Rough figures, taken from calculations and perturbed at random

At the approximate hybrid DFT (HSE06) level, the Sn_{Hf}-W_{Hf} complex in monoclinic HfO2 shows a transition level above valence band (0/-2) of 4.58 eV.